compound; method; remark; result
SrF2(111) grown on SnF4(001); ML-r2SCAN+rVV10 with HSE06 band edges; -; VBO (SrF2 relative to SnF4) 3.0 eV
Sc2Se3(111) grown on tetragonal BaTiO3(100); ML-r2SCAN+rVV10 with HSE06 band edges; -; VBO (Sc2Se3 relative to BaTiO3) 2.3 eV
HfS2(0001) grown on La2SiO5(010); ML-r2SCAN+rVV10 with HSE06 band edges; -; VBO (HfS2 relative to La2SiO5) 0.3 eV
PbS(100) grown on rhombohedral Al2O3(0001); ML-r2SCAN+rVV10 with HSE06 band edges; -; VBO (PbS relative to Al2O3) 3.1 eV
KCl(100) grown on ilmenite-type CaSnO3(01-12); ML-r2SCAN+rVV10 with HSE06 band edges; -; VBO (KCl relative to CaSnO3) -0.8 eV
R-3m NaInSe2(10-14) on P4mm BaTiO3(210); ML-r2SCAN+rVV10 with HSE06 band edges; -; VBO (NaInSe2 relative to BaTiO3) 1.1 eV
TlCl(110) grown on MoO3(100); ML-r2SCAN+rVV10 with HSE06 band edges; -; VBO (TlCl relative to MoO3) 2.9 eV
P42/mnm MgF2(100) on P213 FeSi(110); ML-r2SCAN+rVV10 with HSE06 band edges; -; VBO (MgF2 relative to FeSi) -5.9 eV
VFeSb(110) grown on Si3Ge(210) [diamond structure (310)], coincidence cell 2; ML-r2SCAN+rVV10 with HSE06 band edges; -; VBO (VFeSb relative to Si3Ge) -0.3 eV
SrCl2(111) grown on rhombohedral Al2O3(11-23); ML-r2SCAN+rVV10 with HSE06 band edges; -; VBO (SrCl2 relative to Al2O3) 0.2 eV
cubic GaN(110) grown on AgCuS(001); ML-r2SCAN+rVV10 with HSE06 band edges; -; VBO (GaN relative to AgCuS) -1.4 eV
PbTi3O7(100) grown on CoAl2O4(110); ML-r2SCAN+rVV10 with HSE06 band edges; -; VBO (PbTi3O7 relative to CoAl2O4) -0.1 eV
PbF2(111) grown on GaPO4(0001); ML-r2SCAN+rVV10 with HSE06 band edges; -; VBO (PbF2 relative to GaPO4) 0.9 eV
HfPdSn(110) grown on YPO4(100); ML-r2SCAN+rVV10 with HSE06 band edges; -; VBO (HfPdSn relative to YPO4) 4.7 eV
BaNiF6(10-10) grown on AgAlTe2(110); ML-r2SCAN+rVV10 with HSE06 band edges; -; VBO (BaNiF6 relative to AgAlTe2) -3.5 eV
MgS(100) grown on CuInS2(110); ML-r2SCAN+rVV10 with HSE06 band edges; -; VBO (MgS relative to CuInS2) -1.3 eV
Pm-3m KTaO3(110) on Cmcm Sr3Sn2O7(100); ML-r2SCAN+rVV10 with HSE06 band edges; -; VBO (KTaO3 relative to Sr3Sn2O7) -1.2 eV
RbLaS2(0001) grown on GaAs(100), coincidence cell 2; ML-r2SCAN+rVV10 with HSE06 band edges; -; VBO (RbLaS2 relative to GaAs) -0.4 eV
ScAlN2(010) [wurtzite (10-10)] grown on Ge2As2Te5(0001); ML-r2SCAN+rVV10 with HSE06 band edges; -; VBO (ScAlN2 relative to Ge2As2Te5) -0.9 eV
SnS2(0001) grown on ThOS(001), coincidence cell 2; ML-r2SCAN+rVV10 with HSE06 band edges; -; VBO (SnS2 relative to ThOS) -0.7 eV
Pb2ZrTiO6(100) [perovskite (110)] grown on SrSi6N8(010); ML-r2SCAN+rVV10 with HSE06 band edges; -; VBO (Pb2ZrTiO6 relative to SrSi6N8) -0.8 eV
Bi2OS2(001) grown on PbS(110), coincidence cell 2; ML-r2SCAN+rVV10 with HSE06 band edges; -; VBO (Bi2OS2 relative to PbS) -0.8 eV
Ba2ZnBi2(110) grown on Li3TaO4(001); ML-r2SCAN+rVV10 with HSE06 band edges; -; VBO (Ba2ZnBi2 relative to Li3TaO4) 5.1 eV
Ag3AsSe3(11-20) grown on RbErO2(10-11); ML-r2SCAN+rVV10 with HSE06 band edges; 4f levels left out; VBO (Ag3AsSe3 relative to RbErO2) 1.9 eV
AlAsO4(01-12) grown on Sb2TeSe2(0001); ML-r2SCAN+rVV10 with HSE06 band edges; -; VBO (AlAsO4 relative to Sb2TeSe2) -4.0 eV
R-3 ZnSnF6(01-12) on Fm-3m BaTe(100); ML-r2SCAN+rVV10 with HSE06 band edges; -; VBO (ZnSnF6 relative to BaTe) -5.5 eV
Pnma Rb2ZnCl4(001) on P41212 SiO2(101); ML-r2SCAN+rVV10 with HSE06 band edges; -; VBO (Rb2ZnCl4 relative to SiO2) 1.4 eV
Bi12GeO20(110) grown on InGaP2(100) [zincblende (110)]; ML-r2SCAN+rVV10 with HSE06 band edges; -; VBO (Bi12GeO20 relative to InGaP2) -1.5 eV
P-3m1 CaO2H2(0001) on R-3m Sr3P2O8(0001); ML-r2SCAN+rVV10 with HSE06 band edges; -; VBO (CaO2H2 relative to Sr3P2O8) -0.8 eV
RbF(100) grown on AlSb(111)A, coincidence cell 2; ML-r2SCAN+rVV10 with HSE06 band edges; -; VBO (RbF relative to AlSb) -5.6 eV
P63/mmc WS2(0001) on Pnma CaTiO3(100); ML-r2SCAN+rVV10 with HSE06 band edges; -; VBO (WS2 relative to CaTiO3) 2.2 eV
F-43m ZnS(110) on P42/mnm SnO2(100), fit 2; ML-r2SCAN+rVV10 with HSE06 band edges; -; VBO (ZnS relative to SnO2) 2.1 eV